Estimates from a network trained on simulations for materials that may not exist:

compound, symmetry, system, method, remark, result
La2Rh3Si4Zn, Amm2, -, ML-r2SCAN, "probably metallic, and in good metals electrons carry most of the heat", minimum phonon thermal conductivity 0.89 W/(m·K)
Ca12Ga6La, Im-3, -, ML-r2SCAN, -, σ_abs/V for a small spherical nanoparticle in water at λ = 400–700 nm 32.4 μm²/μm³
Ni2Pd4Rh3, C2/m, -, ML-r2SCAN, -, net spin moment 0.711 μ_B/atom
Li2O7P2Pt, Pnma, temperature: 300 K, ML-r2SCAN, -, percentage contribution of four-phonon processes to the scattering of heat-carrying phonons 13.4